Machine-learning estimates, not calculations

Calculations on a V(110)/Zr-terminated CaZrO3(010) (orthorhombic perovskite structure) stack with surrogate r2SCAN+rVV10 (remark: this method failed a lab check: a work of adhesion's change between two substrates) yield a reversible work per unit area to separate the interface into two free surfaces of 2.24 J m⁻². Calculations on Fm-3m KCl(110) on F-43m AgI(110) with surrogate r2SCAN+rVV10 yield a work per unit area to separate the interface into two free surfaces of 0.43 J m⁻². With surrogate r2SCAN+rVV10, we obtain for a film of cubic KMgF3(100) on tetragonal BiOCl(001) a work per unit area to separate the interface into two free surfaces of 0.39 J m⁻². Calculations on a film of tetragonal W5Si3(110) on cubic Si(111) with surrogate r2SCAN+rVV10 (remark: this method failed a lab check: work of separation) yield a work per unit area to separate the interface into two free surfaces of 3.5 J m⁻².